an ML model of a dielectric-dependent hybrid + SOC gives Ba0.5Pb0.5HfO3/PbHf0.5Sn0.5O3 on PbZr0.25Hf0.75O3(001) (remark: this method failed a lab check) a conduction band offset E$_c$(PbHf$_{0.5}$Sn$_{0.5}$O$_3$) − E$_c$(Ba$_{0.5}$Pb$_{0.5}$HfO$_3$) of -0.70 eV.
an ML model of a dielectric-dependent hybrid + SOC predicts that β-Al1.25In0.25Ga0.5O3/β-AlIn0.25Ga0.75O3 on β-Al0.75Ga1.25O3(010) (remark: this method failed a lab check) has a conduction band offset E$_c$(β-AlIn$_{0.25}$Ga$_{0.75}$O$_3$) − E$_c$(β-Al$_{1.25}$In$_{0.25}$Ga$_{0.5}$O$_3$) of -0.14 eV.
an ML model of a dielectric-dependent hybrid + SOC gives the LaAl$_x$Y$_{1-x}$O$_3$ (x = 0.75)–KNbO$_3$ heterointerface on SrTiO$_3$(001) (remark: this method failed a lab check) a conduction band offset E$_c$(KNbO$_3$) − E$_c$(LaAl$_{0.75}$Y$_{0.25}$O$_3$) of -3.41 eV.
an ML model of a dielectric-dependent hybrid + SOC predicts that the K$_x$Na$_{1-x}$SbO$_3$ (x = 0.5)–La$_{0.5}$Y$_{0.5}$Al$_{0.25}$Sc$_{0.75}$O$_3$ heterointerface on SrTiO$_3$(001) (remark: this method failed a lab check) has a conduction band offset E$_c$(La$_{0.5}$Y$_{0.5}$Al$_{0.25}$Sc$_{0.75}$O$_3$) − E$_c$(K$_{0.5}$Na$_{0.5}$SbO$_3$) of 3.95 eV.
an ML model of a dielectric-dependent hybrid + SOC gives the BiScO$_3$–PbZr$_x$Ge$_{1-x}$O$_3$ (x = 0.25) heterointerface on K$_{0.5}$Ag$_{0.5}$TaO$_3$(001) (remark: this method failed a lab check) a conduction band offset E$_c$(PbZr$_{0.25}$Ge$_{0.75}$O$_3$) − E$_c$(BiScO$_3$) of -0.49 eV.
an ML model of a dielectric-dependent hybrid + SOC gives the β-Al$_x$In$_{1-x}$GaO$_3$ (x = 0.75)–β-Al$_{1.25}$In$_{0.25}$Ga$_{0.5}$O$_3$ heterointerface on β-Al$_{1.5}$In$_{0.25}$Ga$_{0.25}$O$_3$(001) (remark: this method failed a lab check) a conduction band offset E$_c$(β-Al$_{1.25}$In$_{0.25}$Ga$_{0.5}$O$_3$) − E$_c$(β-Al$_{0.75}$In$_{0.25}$GaO$_3$) of 0.24 eV.
an ML model of a dielectric-dependent hybrid + SOC gives the PbHf$_x$Ti$_{1-x}$O$_3$ (x = 0.25)–CaHfO$_3$ heterointerface on PbSn$_{0.75}$Ti$_{0.25}$O$_3$(001) (remark: this method failed a lab check) a conduction band offset E$_c$(CaHfO$_3$) − E$_c$(PbHf$_{0.25}$Ti$_{0.75}$O$_3$) of 2.82 eV.
an ML model of a dielectric-dependent hybrid + SOC predicts that the La$_{0.5}$Y$_{0.5}$Al$_{0.75}$In$_{0.25}$O$_3$–NaSbO$_3$ heterointerface on LSAT(001) (remark: this method failed a lab check) has a conduction band offset E$_c$(NaSbO$_3$) − E$_c$(La$_{0.5}$Y$_{0.5}$Al$_{0.75}$In$_{0.25}$O$_3$) of -3.94 eV.
an ML model of a dielectric-dependent hybrid + SOC gives β-AlIn0.25Ga0.75O3/β-Al0.75In0.5Ga0.75O3 on β-AlGaO3(−201) (remark: this method failed a lab check) a conduction band offset E$_c$(β-Al$_{0.75}$In$_{0.5}$Ga$_{0.75}$O$_3$) − E$_c$(β-AlIn$_{0.25}$Ga$_{0.75}$O$_3$) of -0.50 eV.
an ML model of a dielectric-dependent hybrid + SOC gives the Ba$_x$Ca$_{1-x}$HfO$_3$ (x = 0.5)–KTaO$_3$ heterointerface on PbSnO$_3$(001) (remark: this method failed a lab check) a conduction band offset E$_c$(KTaO$_3$) − E$_c$(Ba$_{0.5}$Ca$_{0.5}$HfO$_3$) of -2.00 eV.
an ML model of a dielectric-dependent hybrid + SOC predicts that the PbTiO$_3$–Na$_x$Ag$_{1-x}$TaO$_3$ (x = 0.5) heterointerface on SrTiO$_3$(001) (remark: this method failed a lab check) has a conduction band offset E$_c$(Na$_{0.5}$Ag$_{0.5}$TaO$_3$) − E$_c$(PbTiO$_3$) of 0.41 eV.
an ML model of a dielectric-dependent hybrid + SOC gives the BaHf$_x$Ge$_{1-x}$O$_3$ (x = 0.5)–LaSc$_x$Lu$_{1-x}$O$_3$ (x = 0.5) heterointerface on NaSbO$_3$(001) (remark: this method failed a lab check) a conduction band offset E$_c$(LaSc$_{0.5}$Lu$_{0.5}$O$_3$) − E$_c$(BaHf$_{0.5}$Ge$_{0.5}$O$_3$) of 0.52 eV.
an ML model of a dielectric-dependent hybrid + SOC predicts that the LaAl$_x$Y$_{1-x}$O$_3$ (x = 0.5)–Ba$_x$Pb$_{1-x}$TiO$_3$ (x = 0.5) heterointerface on SrTiO$_3$(001) (remark: this method failed a lab check) has a conduction band offset E$_c$(Ba$_{0.5}$Pb$_{0.5}$TiO$_3$) − E$_c$(LaAl$_{0.5}$Y$_{0.5}$O$_3$) of -3.32 eV.
an ML model of a dielectric-dependent hybrid + SOC gives the BaTiO$_3$–La$_x$Bi$_{1-x}$ScO$_3$ (x = 0.5) heterointerface on SrZr$_{0.25}$Hf$_{0.75}$O$_3$(001) (remark: this method failed a lab check) a conduction band offset E$_c$(La$_{0.5}$Bi$_{0.5}$ScO$_3$) − E$_c$(BaTiO$_3$) of 1.24 eV.
an ML model of a dielectric-dependent hybrid + SOC predicts that the AgSbO$_3$–Ba$_x$Sr$_{1-x}$HfO$_3$ (x = 0.5) heterointerface on SrZrO$_3$(001) (remark: this method failed a lab check) has a conduction band offset E$_c$(Ba$_{0.5}$Sr$_{0.5}$HfO$_3$) − E$_c$(AgSbO$_3$) of 3.95 eV.
an ML model of a dielectric-dependent hybrid + SOC predicts that the PbHf$_x$Ti$_{1-x}$O$_3$ (x = 0.75)–SrZrO$_3$ heterointerface on PbSn$_{0.5}$Ti$_{0.5}$O$_3$(001) (remark: this method failed a lab check) has a conduction band offset E$_c$(SrZrO$_3$) − E$_c$(PbHf$_{0.75}$Ti$_{0.25}$O$_3$) of 1.32 eV.
an ML model of a dielectric-dependent hybrid + SOC predicts that the SrHf$_x$Ti$_{1-x}$O$_3$ (x = 0.5)–Ba$_x$Ca$_{1-x}$TiO$_3$ (x = 0.5) heterointerface on PbTiO$_3$(001) (remark: this method failed a lab check) has a conduction band offset E$_c$(Ba$_{0.5}$Ca$_{0.5}$TiO$_3$) − E$_c$(SrHf$_{0.5}$Ti$_{0.5}$O$_3$) of -0.96 eV.
an ML model of a dielectric-dependent hybrid + SOC gives YInO3/BaTiO3 on GdScO3(001) (remark: this method failed a lab check) a conduction band offset E$_c$(BaTiO$_3$) − E$_c$(YInO$_3$) of -1.58 eV.
an ML model of a dielectric-dependent hybrid + SOC predicts that the β-(Al$_x$Ga$_{1-x}$)$_2$O$_3$ (x = 0.625)–β-Al$_x$In$_{1-x}$GaO$_3$ (x = 0.75) heterointerface on β-Al$_{1.5}$Ga$_{0.5}$O$_3$(010) (remark: this method failed a lab check) has a conduction band offset E$_c$(β-Al$_{0.75}$In$_{0.25}$GaO$_3$) − E$_c$(β-Al$_{1.25}$Ga$_{0.75}$O$_3$) of -0.93 eV.
an ML model of a dielectric-dependent hybrid + SOC gives the β-(Al$_x$Ga$_{1-x}$)$_2$O$_3$ (x = 0.625)–β-(Al$_x$Ga$_{1-x}$)$_2$O$_3$ (x = 0.25) heterointerface on β-Ga$_2$O$_3$($\bar{2}$01) (remark: this method failed a lab check) a conduction band offset E$_c$(β-Al$_{0.5}$Ga$_{1.5}$O$_3$) − E$_c$(β-Al$_{1.25}$Ga$_{0.75}$O$_3$) of -0.70 eV.
an ML model of a dielectric-dependent hybrid + SOC gives Sr0.5Pb0.5Zr0.75Ti0.25O3/LaAlO3 on LaAl0.75Sc0.25O3(001) (remark: this method failed a lab check) a conduction band offset E$_c$(LaAlO$_3$) − E$_c$(Sr$_{0.5}$Pb$_{0.5}$Zr$_{0.75}$Ti$_{0.25}$O$_3$) of 1.14 eV.
an ML model of a dielectric-dependent hybrid + SOC predicts that the β-Al$_{1.25}$In$_{0.5}$Ga$_{0.25}$O$_3$–β-AlIn$_x$Ga$_{1-x}$O$_3$ (x = 0.25) heterointerface on β-Al$_{0.5}$Ga$_{1.5}$O$_3$(001) (remark: this method failed a lab check) has a conduction band offset E$_c$(β-AlIn$_{0.25}$Ga$_{0.75}$O$_3$) − E$_c$(β-Al$_{1.25}$In$_{0.5}$Ga$_{0.25}$O$_3$) of 0.13 eV.
an ML model of a dielectric-dependent hybrid + SOC gives β-Al0.5In0.25Ga1.25O3/β-Sc2O3 on β-In0.25Ga1.75O3(−201) (remark: this method failed a lab check) a conduction band offset E$_c$(β-Sc$_2$O$_3$) − E$_c$(β-Al$_{0.5}$In$_{0.25}$Ga$_{1.25}$O$_3$) of 1.05 eV.
an ML model of a dielectric-dependent hybrid + SOC gives PbHfO3/BaZrO3 on SrHf0.75Ti0.25O3(001) (remark: this method failed a lab check) a conduction band offset E$_c$(BaZrO$_3$) − E$_c$(PbHfO$_3$) of 0.80 eV.
an ML model of a dielectric-dependent hybrid + SOC predicts that the Sr$_{0.5}$Pb$_{0.5}$Zr$_{0.75}$Ti$_{0.25}$O$_3$–SrSnO$_3$ heterointerface on K$_{0.5}$Ag$_{0.5}$Nb$_{0.75}$Sb$_{0.25}$O$_3$(001) (remark: this method failed a lab check) has a conduction band offset E$_c$(SrSnO$_3$) − E$_c$(Sr$_{0.5}$Pb$_{0.5}$Zr$_{0.75}$Ti$_{0.25}$O$_3$) of -0.60 eV.
an ML model of a dielectric-dependent hybrid + SOC predicts that Ba0.5Sr0.5Zr0.25Sn0.75O3/LaAl0.25Lu0.75O3 on Ba0.5Sr0.5ZrO3(001) (remark: this method failed a lab check) has a conduction band offset E$_c$(LaAl$_{0.25}$Lu$_{0.75}$O$_3$) − E$_c$(Ba$_{0.5}$Sr$_{0.5}$Zr$_{0.25}$Sn$_{0.75}$O$_3$) of 2.47 eV.
an ML model of a dielectric-dependent hybrid + SOC predicts that the Ca$_{0.5}$Pb$_{0.5}$Zr$_{0.5}$Ge$_{0.5}$O$_3$–Ca$_{0.5}$Pb$_{0.5}$Sn$_{0.5}$Ti$_{0.5}$O$_3$ heterointerface on SrTiO$_3$(001) (remark: this method failed a lab check) has a conduction band offset E$_c$(Ca$_{0.5}$Pb$_{0.5}$Sn$_{0.5}$Ti$_{0.5}$O$_3$) − E$_c$(Ca$_{0.5}$Pb$_{0.5}$Zr$_{0.5}$Ge$_{0.5}$O$_3$) of -1.04 eV.
an ML model of a dielectric-dependent hybrid + SOC gives the β-(Al$_x$Ga$_{1-x}$)$_2$O$_3$ (x = 0.25)–β-Al$_x$In$_{1-x}$GaO$_3$ (x = 0.75) heterointerface on β-In$_{0.5}$Ga$_{1.5}$O$_3$($\bar{2}$01) (remark: this method failed a lab check) a conduction band offset E$_c$(β-Al$_{0.75}$In$_{0.25}$GaO$_3$) − E$_c$(β-Al$_{0.5}$Ga$_{1.5}$O$_3$) of 0.23 eV.
an ML model of a dielectric-dependent hybrid + SOC predicts that the β-(Al$_x$Ga$_{1-x}$)$_2$O$_3$ (x = 0.125)–β-Al$_{0.75}$In$_{0.5}$Ga$_{0.75}$O$_3$ heterointerface on β-In$_{0.25}$Ga$_{1.75}$O$_3$(010) (remark: this method failed a lab check) has a conduction band offset E$_c$(β-Al$_{0.75}$In$_{0.5}$Ga$_{0.75}$O$_3$) − E$_c$(β-Al$_{0.25}$Ga$_{1.75}$O$_3$) of -0.17 eV.
an ML model of a dielectric-dependent hybrid + SOC gives NaSbO3/Ba0.5Sr0.5ZrO3 on LaInO3(001) (remark: this method failed a lab check) a conduction band offset E$_c$(Ba$_{0.5}$Sr$_{0.5}$ZrO$_3$) − E$_c$(NaSbO$_3$) of 3.14 eV.
an ML model of a dielectric-dependent hybrid + SOC gives the β-(Al$_x$Ga$_{1-x}$)$_2$O$_3$ (x = 0.375)–β-AlGaO$_3$ heterointerface on β-Al$_{0.5}$Ga$_{1.5}$O$_3$(010) (remark: this method failed a lab check) a conduction band offset E$_c$(β-AlGaO$_3$) − E$_c$(β-Al$_{0.75}$Ga$_{1.25}$O$_3$) of 0.32 eV.
an ML model of a dielectric-dependent hybrid + SOC gives NaTaO3/CaHf0.5Ti0.5O3 on SrTiO3(001) (remark: this method failed a lab check) a conduction band offset E$_c$(CaHf$_{0.5}$Ti$_{0.5}$O$_3$) − E$_c$(NaTaO$_3$) of 0.60 eV.